Estimates for ideal, clean interfaces

R-3m SrCN2(01-12) on F-43m YNiSb(110) / surrogate r2SCAN+rVV10 / work of separation: 1.1 J/m²
film of tungsten carbide (11$\bar{2}$0) on La$_{2}$GeI$_{2}$(0001) / surrogate r2SCAN+rVV10 (remark: this method failed a lab check: work of separation) / work of separation: 0.6 J/m²